These calculated values have been blurred a little, so none is exact.

The short answer is that the approximate PBE0 binding energy (positive if they attract) (Y_Al(0) + N_i(+1) → Y_Al–N_i(+1)) for a native nitrogen interstitial neighboring yttrium at the aluminum position in AlN (aluminum nitride) is about 0.4 eV.
Entry for tantalum at the zirconium position neighboring hafnium at the zirconium position in monoclinic zirconia: approximate HSE06 binding energy (positive if they attract) (Fermi level at mid-gap) = 0.08 eV.
Here the binding energy (positive if they attract) (v_Al(-2) + v_O(+2) → v_Al–v_O(0)) for an oxygen–aluminum divacancy in theta-alumina is given by approximate r2SCAN as about 4.25 eV.
The binding energy (positive if they attract) (Al_Mg(+1) + H_i(-1) → Al_Mg–H_i(0)) that approximate r2SCAN assigns to hydrogen in an interstitial position neighboring aluminum at the magnesium position in MgO (magnesium oxide) is 0.9 eV.
If you need the binding energy (positive if they attract) (Y_Ge(-1) + H_i(+1) → Y_Ge–H_i(0)) for Y on Ge's site next to interstitial H in alpha-quartz GeO2 (P3121) (remark: Y_Ge can rearrange into a lower defect), approximate PBE0 gives 1.5 eV.
Here the binding energy (positive if they attract) (Au_Si(-1) + C_Si(0) → Au_Si–C_Si(-1)) for substitutional carbon neighboring substitutional gold in Si (silicon) is given by approximate HSE06 as about 0.72 eV.
The value we adopt for the approximate PBE0 binding energy (positive if they attract) (Ga_Zn(+1) + Zn_Ga(-1) → Ga_Zn–Zn_Ga(0)) of zinc on the gallium site neighboring gallium on the zinc site in InGaZnO4 (IGZO) (P2/m, chemically ordered alloy) is 0.37 eV.
As for an oxygen monovacancy neighboring calcium at the zirconium position in monoclinic zirconia (P21/c) (remark: the host may rearrange around Ca_Zr–v_O(+2); a lower state of Ca_Zr–v_O(+2) may be missing; the host may rearrange around Ca_Zr(0)), the binding energy (positive if they attract) (Fermi level at the host's own trapped hole's level) with approximate HSE06 comes out at about 0.36 eV.
For a system consisting of Ta on Hf's site next to Zr on Hf's site in monoclinic HfO2 (P21/c), the approximate PBE0 binding energy (positive if they attract) (Ta_Hf(+1) + Zr_Hf(0) → Ta_Hf–Zr_Hf(+1)) is 0.06 eV.
Density functional theory with approximate HSE06 puts the binding energy (positive if they attract) (S_O(0) + Sn_Ga(+1) → S_O–Sn_Ga(+1)) for tin at the gallium position neighboring sulfur at the oxygen position in monoclinic gallium oxide at about 0.05 eV.
System: tantalum at the hafnium position neighboring strontium at the hafnium position in HfZrO4 (HZO) (Pc, chemically ordered alloy) (remark: some electrons of Sr_Hf–Ta_Hf(-5) may be the host's own; Sr_Hf–Ta_Hf(-5) may not be converged; some electrons of Ta_Hf(-3) may be the host's own); functional: approximate PBE0; binding energy (positive if they attract) (Sr_Hf(-2) + Ta_Hf(-3) → Sr_Hf–Ta_Hf(-5)): -0.6 eV.
For an oxygen monovacancy neighboring aluminum at the yttrium position in C-type yttrium oxide, approximate HSE06 gives the binding energy (positive if they attract) (Fermi level at the host's own trapped hole's level) as 0.34 eV.
The approximate HSE06 value of the binding energy (positive if they attract) (Fermi level at the valence band's top) for titanium at the aluminum position neighboring silicon at the aluminum position in AlN (aluminum nitride) is -0.51 eV.
With approximate r2SCAN, the binding energy (positive if they attract) (C_Al(+1) + Cl_O(+1) → C_Al–Cl_O(+2)) for chlorine at the oxygen position neighboring carbon at the aluminum position in α-alumina (remark: C_Al–Cl_O can rearrange into a lower defect) is 0.86 eV.
Q: What is the approximate PBE0 binding energy (positive if they attract) (H_i(-1) + H_i(+1) → H_i–H_i(0)) for interstitial H next to interstitial H in α-Al2O3 (R-3c)? A: 2.88 eV.
Entry for a native oxygen interstitial neighboring hafnium at the aluminum position in α-alumina: approximate HSE06 binding energy (positive if they attract) (Fermi level at mid-gap) = about 1.9 eV.
The approximate HSE06 binding energy (positive if they attract) (C_Al(-3) + Mg_Al(-1) → C_Al–Mg_Al(-4)) for magnesium at the aluminum position neighboring carbon at the aluminum position in α-alumina (remark: C_Al–Mg_Al(-4) has rearranged away from the named sites; the host may rearrange around C_Al–Mg_Al(-4); C_Al–Mg_Al(-4) may not be converged; the host may rearrange around C_Al(-3)) is -0.63 eV.
